Surrogate-model predictions

cesium tellurium chloride (111) [Fm-3m] on calcium fluoride (111) [Fm-3m]; ML-estimated r²SCAN+rVV10; work of separation W_sep: 0.27 J/m2
TmAu(100) [Pm-3m] on lanthanum vanadate (001) [P2_1/c]; ML-estimated r²SCAN+rVV10 (remark: this method failed a lab check: work of separation); work of separation W_sep: 2.14 J/m2
lithium(110) [Im-3m] on chromium tetraboride (100) [Pnnm]; ML-estimated r²SCAN+rVV10; work of separation W_sep: 3.62 J/m2
aluminum(111) [Fm-3m] on silver chloride (100) [Fm-3m]; ML-estimated r²SCAN+rVV10 (remark: this method failed a lab check: work of separation); work of separation W_sep: 0.97 J/m2